A fitted model's guesses for real and hypothetical materials

Task: estimate the ML-r2SCAN result for intermetallic La₃IrZn₈ in R3m.
Answer: highest plasma frequency ωp in any direction 2.72 eV

Q: What does ML-r2SCAN give for strontium iridium oxide (Sr₃Ir₂O₇) in I4/mmm?
A: The highest plasma frequency ωp in any direction is 3.48 eV.

Task: estimate the ML-r2SCAN result for Ba₂MgAl₃Ga₂Au₂ in P4̄m2.
Answer: highest plasma frequency ωp in any direction 4.71 eV

Task: estimate the ML-r2SCAN result for Pt4Mg in I4/m.
Answer: highest plasma frequency ωp in any direction 3.37 eV

Task: estimate the ML-r2SCAN result for ordered LaGe₂Br₁.₂Cl₁.₈ in P4₂/nmc.
Answer: highest plasma frequency ωp in any direction 2.20 eV

Q: What does ML-r2SCAN give for YPdAl in Pnma?
A: The highest plasma frequency ωp in any direction is 3.93 eV.

Task: estimate the ML-r2SCAN result for MgNbFe₂PtAu in P4/nmm.
Answer: highest plasma frequency ωp in any direction 3.82 eV

Task: estimate the ML-r2SCAN result for gold indium telluride (Au₂InTe₆) in P3̄1m.
Answer: highest plasma frequency ωp in any direction 4.56 eV

Q: What does ML-r2SCAN give for Rh3CuIn4 in P4/mmm?
A: The highest plasma frequency ωp in any direction is 5.18 eV.

Task: estimate the ML-r2SCAN result for Pd₁₅Ge₄O in P4/mmm.
Answer: highest plasma frequency ωp in any direction 2.21 eV

Task: estimate the ML-r2SCAN result for ScHf4O5 in I4/m.
Answer: highest plasma frequency ωp in any direction 5.06 eV

Task: estimate the ML-r2SCAN result for O2RhZn3Al4 in P2/m.
Answer: highest plasma frequency ωp in any direction 5.59 eV